Machine-learning estimates, not calculations

formula, method, remark, ideal work of separation (W_sep) [J/m^2]
Be(0001)/In₂Ge₂O₇(110), surrogate r2SCAN+rVV10, this method failed a lab check: work of separation, 1.86
Cu(111)/Na₃Sb(101̄0), surrogate r2SCAN+rVV10, this method failed a lab check: work of separation, 0.97